Estimates for ideal, clean interfaces

With surrogate r2SCAN+rVV10, we obtain for P63/mmc NiAs(10-10) on Fm-3m Au(111) a work of separation W_sep of 1.65 J/m².
With surrogate r2SCAN+rVV10, we obtain for Bi(0001)/W₅Si₃(101) (remark: this method has passed no lab check, and failed one on pairs that react) a work of separation W_sep of 1.47 J/m².
With surrogate r2SCAN+rVV10, we obtain for Cc Cu2GeS3(010) on I-42m Ag2BaGeS4(110) a work of separation W_sep of 0.79 J/m².
With surrogate r2SCAN+rVV10, we obtain for tetragonal Ti₅Se₄(100) on a hexagonal Si₃N₄(10-10) substrate (remark: this method failed a lab check: work of separation) a work of separation W_sep of 1.02 J/m².
Calculations on P4/mmm FeNi(101) on I41/amd Mo2N(001) with surrogate r2SCAN+rVV10 yield a work of separation W_sep of 3.72 J/m².
Calculations on cubic HoTl(111) on a fcc Cu(100) substrate with surrogate r2SCAN+rVV10 yield a work of separation W_sep of 2.39 J/m².
Calculations on C11b TaNi₂(001) on a cubic NbN(100) substrate with surrogate r2SCAN+rVV10 yield a work of separation W_sep of 3.51 J/m².
With surrogate r2SCAN+rVV10, we obtain for orthorhombic Ba₂ZnAs₂(010) on a monoclinic LuNbO₄(110) substrate a work of separation W_sep of 1.07 J/m².
Calculations on Fe2P-type Pd₂Si(10-10) on a hexagonal SrAgP(10-10) substrate with surrogate r2SCAN+rVV10 (remark: this method failed a lab check: work of separation) yield a work of separation W_sep of 1.81 J/m².
With surrogate r2SCAN+rVV10, we obtain for trigonal Ag₂F(01-11) on a rhombohedral LiPb(10-11) substrate a work of separation W_sep of 2.27 J/m².
With surrogate r2SCAN+rVV10, we obtain for cubic BaNbO₃(111) on a cubic CaF₂(111) substrate (remark: this method failed a lab check: work of separation) a work of separation W_sep of 0.77 J/m².
Calculations on cubic LaNi₂(111) on a cubic CdTe(111)B substrate with surrogate r2SCAN+rVV10 (remark: this method failed a lab check: work of separation) yield a work of separation W_sep of 1.99 J/m².
With surrogate r2SCAN+rVV10, we obtain for monoclinic MoO₂(10-1) on an orthorhombic TaNi₃(100) substrate a work of separation W_sep of 2.54 J/m².
With surrogate r2SCAN+rVV10, we obtain for C11b TaNi₂(110) on a hexagonal LaCu₂(0001) substrate a work of separation W_sep of 3.51 J/m².
With surrogate r2SCAN+rVV10, we obtain for cubic Fe₃O₄(100) on a CsCl-type VTc(100) substrate a work of separation W_sep of 4.38 J/m².
With surrogate r2SCAN+rVV10, we obtain for Cmcm CsCuO(110) on R-3m RbTmO2(0001) a work of separation W_sep of 0.6 J/m².
Calculations on C2/m Pt3Si(11-1) on I-42d CuInS2(103) with surrogate r2SCAN+rVV10 (remark: this method failed a lab check: work of separation) yield a work of separation W_sep of 1.72 J/m².
With surrogate r2SCAN+rVV10, we obtain for TiAl(101) on O-ended PtCoO2(0001) (delafossite structure) (remark: this method has passed no lab check, and failed one on pairs that react) a work of separation W_sep of 4.74 J/m².
With surrogate r2SCAN+rVV10, we obtain for body-centered cubic Li(110) on an orthorhombic YGe₃(010) substrate a work of separation W_sep of 2.22 J/m².
Calculations on monoclinic ScAl₃N₄(010) [wurtzite (11-20)] on a hexagonal K₃P(10-10) substrate with surrogate r2SCAN+rVV10 yield a work of separation W_sep of 0.72 J/m².
Calculations on Im-3m Mo(100) on I4/mmm Sr4P2O(101) with surrogate r2SCAN+rVV10 (remark: this method failed a lab check: work of separation) yield a work of separation W_sep of 1.74 J/m².
With surrogate r2SCAN+rVV10, we obtain for Ru(0001)/TiAl-terminated Ti₃AlN(001) (remark: this method has passed no lab check, and failed one on pairs that react) a work of separation W_sep of 4.7 J/m².
Calculations on Be(0001) on ZrC(001) (rock salt structure) with surrogate r2SCAN+rVV10 (remark: this method has passed no lab check, and failed one on pairs that react) yield a work of separation W_sep of 2.3 J/m².
Calculations on Pnma HfSi(110) on Fm-3m KF(100) with surrogate r2SCAN+rVV10 (remark: this method failed a lab check: work of separation) yield a work of separation W_sep of 0.66 J/m².